All values below are estimates from a machine-learned model of what the named method would give, not calculations or measurements. Some random noise has been added.

For the nearest-neighbour pair of a single vanadium adatom and one Mo atom adsorbed on the sheet in monolayer WSe2, we find the ML-predicted HSE06 complex binding energy (sum of the two neutral formation energies minus that of the neutral pair) to be about 2.0 eV.
When a pair of adjacent defects in monolayer MoS2 comprising an extra Ni atom on the monolayer and the S vacancy (remark: all defects neutral) is treated with ML-predicted HSE06, the pair binding energy is about 2.18 eV.
For the first-neighbour pair formed by Zr at an interstitial site and a vacancy on the O sublattice in zircon, ZrSiO4, the ML-predicted HSE06 pair binding energy (energy of the isolated neutral defects minus that of the neutral pair) is 3.1 eV.
For bulk 2H-WSe2 containing substitutional In on the W site and the Al interstitial as nearest neighbours, the defect-pair binding energy (all species neutral, positive for attraction) at the ML-predicted HSE06 level of theory is 1.6 eV.
Entry for the product of an extra W atom between lattice sites falling into the V_C defect in SiC (F-43m): ML-predicted HSE06 defect binding energy (pair and separate parts all uncharged, positive means bound) = about 4.4 eV.
Estimated binding energy (separated minus paired, all defects neutral) for the 1NN complex of the Sn-on-Si substitution with a single O vacancy in zircon, ZrSiO4 (ML-predicted HSE06): 3.26 eV.
Estimated pair binding energy for F at a site normally held by O as a nearest neighbour of one Ag atom in an interstitial position in SrTiO3 (remark: all defects neutral) (ML-predicted HSE06): 0.4 eV.
If you need the binding energy for 4H-SiC containing B substituting for Si and a single Nb atom replacing Si as nearest neighbours (remark: all defects neutral), ML-predicted HSE06 gives 3.1 eV.
In this work, the pairwise binding energy for the first-neighbour pair formed by the O vacancy and an extra B atom between lattice sites in HfSiO4 (remark: all defects neutral) at the ML-predicted HSE06 level is 3.10 eV.
With exchange and correlation described by ML-predicted HSE06, the binding energy for a single B interstitial and one Pd atom in an interstitial position side by side in diamond (remark: all defects neutral) is 4.0 eV.
The value we adopt for the ML-predicted HSE06 pairing energy (isolated neutral defects minus neutral pair, positive if bound) of the product of one Co atom in an interstitial position falling into the N monovacancy in Si2N2O is about 5.45 eV.
If you need the pair stabilization energy (energy saved by combining two neutral defects into a neutral complex) for a complex of one Se atom in place of a host O atom and Cl at a site normally held by O at nearest-neighbour separation in GeO2 (P42/mnm), ML-predicted HSE06 gives about -0.4 eV.
